Within ML-GGA-PBEsol, Fr2LiVO4 (P212121) is found to have a net magnetization of 0.000 Bohr magnetons per atom.
Within ML-r2SCAN+rVV10, C11H24BrNO2 (P-1) is found to have a single-crystal elastic constant C11 of 20 GPa.